Estimates, from a fitted model

For each compound: ML-estimated Debye θ [K]; ML-estimated formation enthalpy [eV/atom]; ML-estimated bulk modulus [GPa]
Ti1.95Hf0.05S20.2 is 206, -0.44, 11.9
LaBiSeS2 is 206, -1.39, 53
Sr0.77Ca0.23PPd3 is 234, -0.84, 110
Re7Au3 is 342, 0.11, 282
orthorhombic ZnCuP0.65As0.35 (space group Pnma, orthorhombic) is 298, -0.24, 88
B4Rh4Ba is 432, -0.50, 183
Ge0.47As0.53 is 252, -0.08, 35.7
CePt3 is 225, -0.94, 171
GdPd2B2 is 287, -0.62, 149
Pr2AsPt3 is 236, -1.12, 128
CdNi3O is 298, -0.49, 160
Sm5Zr3FeO15 is 459, -3.57, 163
Sr2TiInO6 is 485, -3.00, 149
tetragonal Sr2FeC2O7 (space group P-421m, tetragonal) is 402, -2.33, 80
Sc2S2Pb (space group P4/mbm) is 257, -1.66, 60
Zr2Cu2Sn is 331, -0.46, 118
BaPd2Sb2 is 221, -0.84, 66
LaAl1.32Ni3.68 is 362, -0.50, 119
Nb7Cu3N8 is 503, -0.92, 241
rhombohedral B6Co12La0.4Ho0.6 (space group R-3m, rhombohedral) is 524, -0.32, 216
PrBiS3 is 239, -1.35, 61
MnSbSe is 220, -0.47, 39.4
NbSb is 341, -0.38, 132
ErCo4Ca is 286, -0.17, 104
Ca0.27Sr0.73Pd3P is 233, -0.84, 111
Yb5GaAs3 is 230, -1.21, 63
cubic HfZrNbAlV (space group Im-3m, cubic) is 263, -0.25, 118
Nd2I3Si5 is 229, -0.78, 36.6
In2Sr2S5 is 241, -1.50, 51
Na2AgB3As4 is 244, -0.14, 35.0
Ag13Y is 222, -0.07, 98
Ca4Ga3Si2Ag3Se14 is 218, -1.05, 46.5